Estimated by a model fitted to DFT

| formula | case | theory | remark | 0/-1 thermodynamic level (from VBM) [eV] |
|---|---|---|---|---|
| monoclinic HfO2 | Al-on-Hf substitution as a nearest neighbour of a vacant Hf site | ML-estimated HSE06 | shallow levels aren't counted | 1.23 |